A fitted model's guesses for known or invented materials

Within ML-r²SCAN with HSE06's shift, a-Hf-Al-Si-O-N (cation ratio Hf:Al:Si = 56:30:14, N/(N+O) = 0.28) (remark: a learned potential made the glass; this method failed a lab check) is found to have an estimated optical band gap Eg from the Tauc plot of 4.09 eV. amorphous 39ZnO·28WO3·26SiO2·7SnO2 was studied in ML-r²SCAN with HSE06's shift (remark: a learned potential made the glass; this method failed a lab check), where its estimated optical band gap Eg from the Tauc plot equals 4.32 eV. Within ML-r²SCAN with HSE06's shift, amorphous B25Sb27Te48 (remark: a learned potential made the glass; this method failed a lab check) is found to have an estimated optical band gap Eg from the Tauc plot of 0.82 eV. Within ML-r²SCAN with HSE06's shift, amorphous Ti55Si28Ge17 oxide (remark: a learned potential made the glass; this method failed a lab check) is found to have an estimated optical band gap Eg from the Tauc plot of 4.41 eV. Within ML-r²SCAN with HSE06's shift, amorphous 74HfO2·26BaO (remark: a learned potential made the glass; this method failed a lab check) is found to have an estimated optical band gap Eg from the Tauc plot of 5.49 eV. amorphous 74.7SiO2·20.5Bi2O3·4.8TiO2 was studied in ML-r²SCAN with HSE06's shift (remark: a learned potential made the glass; this method failed a lab check), where its estimated optical band gap Eg from the Tauc plot equals 4.34 eV. Within ML-r²SCAN with HSE06's shift, amorphous 39.6SiO2·37.4TeO2·9.9Bi2O3·13.2PbO (remark: a learned potential made the glass; this method failed a lab check) is found to have an estimated optical band gap Eg from the Tauc plot of 3.90 eV. Within ML-r²SCAN with HSE06's shift, amorphous Ta76Al24 oxynitride with 44% N (remark: a learned potential made the glass; this method failed a lab check) is found to have an estimated optical band gap Eg from the Tauc plot of 3.36 eV. Within ML-r²SCAN with HSE06's shift, amorphous Ge50Si16Se34 (remark: a learned potential made the glass; this method failed a lab check) is found to have an estimated optical band gap Eg from the Tauc plot of 0.80 eV. amorphous 61.1ZrO2·33.7SrO·5.3P2O5 was studied in ML-r²SCAN with HSE06's shift (remark: a learned potential made the glass; this method failed a lab check), where its estimated optical band gap Eg from the Tauc plot equals 5.33 eV. amorphous (Lu2O3)0.835(SrO)0.165 was studied in ML-r²SCAN with HSE06's shift (remark: a learned potential made the glass; this method failed a lab check), where its estimated optical band gap Eg from the Tauc plot equals 4.86 eV. Within ML-r²SCAN with HSE06's shift, amorphous B34Ba33As33 oxynitride with 48% N (remark: a learned potential made the glass; this method failed a lab check) is found to have an estimated optical band gap Eg from the Tauc plot of 3.60 eV. amorphous As41Sb15Se22S22 was studied in ML-r²SCAN with HSE06's shift (remark: a learned potential made the glass; this method failed a lab check), where its estimated optical band gap Eg from the Tauc plot equals 1.36 eV. amorphous As61Te39 was studied in ML-r²SCAN with HSE06's shift (remark: a learned potential made the glass; this method failed a lab check), where its estimated optical band gap Eg from the Tauc plot equals 0.67 eV. amorphous 55BaO·45SiO2 was studied in ML-r²SCAN with HSE06's shift (remark: a learned potential made the glass; this method failed a lab check), where its estimated optical band gap Eg from the Tauc plot equals 5.57 eV. amorphous 75TeO2·21BaO·4TiO2 was studied in ML-r²SCAN with HSE06's shift (remark: a learned potential made the glass; this method failed a lab check), where its estimated optical band gap Eg from the Tauc plot equals 3.70 eV. amorphous Ga26Sr13Ge35Se26 was studied in ML-r²SCAN with HSE06's shift (remark: a learned potential made the glass; this method failed a lab check), where its estimated optical band gap Eg from the Tauc plot equals 0.95 eV. Within ML-r²SCAN with HSE06's shift, amorphous Bi3Te39S58 (remark: a learned potential made the glass; this method failed a lab check) is found to have an estimated optical band gap Eg from the Tauc plot of 0.85 eV. Within ML-r²SCAN with HSE06's shift, amorphous P0.77La0.23O1.854N0.277 (remark: a learned potential made the glass; this method failed a lab check) is found to have an estimated optical band gap Eg from the Tauc plot of 6.06 eV. Within ML-r²SCAN with HSE06's shift, amorphous Zr63Nb22Ba15 oxide (remark: a learned potential made the glass; this method failed a lab check) is found to have an estimated optical band gap Eg from the Tauc plot of 4.64 eV. amorphous Zr0.49Si0.44Ca0.07O1.551N0.253 was studied in ML-r²SCAN with HSE06's shift (remark: a learned potential made the glass; this method failed a lab check), where its estimated optical band gap Eg from the Tauc plot equals 4.36 eV. Within ML-r²SCAN with HSE06's shift, amorphous Mg71B16Cu13 oxynitride with 42% N (remark: a learned potential made the glass; this method failed a lab check) is found to have an estimated optical band gap Eg from the Tauc plot of 3.10 eV. amorphous Mg24Si9Te67 was studied in ML-r²SCAN with HSE06's shift (remark: a learned potential made the glass; this method failed a lab check), where its estimated optical band gap Eg from the Tauc plot equals 1.29 eV. Within ML-r²SCAN with HSE06's shift, amorphous (SiO2)0.949(B2O3)0.02(GeO2)0.031 (remark: a learned potential made the glass; this method failed a lab check) is found to have an estimated optical band gap Eg from the Tauc plot of 7.30 eV. Within ML-r²SCAN with HSE06's shift, amorphous Ge32As22P46 (remark: a learned potential made the glass; this method failed a lab check) is found to have an estimated optical band gap Eg from the Tauc plot of 0.98 eV. amorphous Ag35Ge17Te28Se20 was studied in ML-r²SCAN with HSE06's shift (remark: a learned potential made the glass; this method failed a lab check), where its estimated optical band gap Eg from the Tauc plot equals 0.62 eV. Within ML-r²SCAN with HSE06's shift, a-Hf-Zr-O-N (cation ratio Hf:Zr = 83:17, N/(N+O) = 0.44) (remark: a learned potential made the glass; this method failed a lab check) is found to have an estimated optical band gap Eg from the Tauc plot of 3.25 eV. Within ML-r²SCAN with HSE06's shift, amorphous Hf0.54Al0.23Si0.23O1.105N0.52 (remark: a learned potential made the glass; this method failed a lab check) is found to have an estimated optical band gap Eg from the Tauc plot of 4.06 eV. Within ML-r²SCAN with HSE06's shift, amorphous Si0.79Al0.21O1.048N0.564 (remark: a learned potential made the glass; this method failed a lab check) is found to have an estimated optical band gap Eg from the Tauc plot of 5.51 eV. Within ML-r²SCAN with HSE06's shift, amorphous Ag33Ge45Te8S14 (remark: a learned potential made the glass; this method failed a lab check) is found to have an estimated optical band gap Eg from the Tauc plot of 0.38 eV. Within ML-r²SCAN with HSE06's shift, amorphous Ta67Al25B8 oxynitride with 50% N (remark: a learned potential made the glass; this method failed a lab check) is found to have an estimated optical band gap Eg from the Tauc plot of 3.31 eV. Within ML-r²SCAN with HSE06's shift, amorphous Ge59As14Te19Se8 (remark: a learned potential made the glass; this method failed a lab check) is found to have an estimated optical band gap Eg from the Tauc plot of 0.38 eV.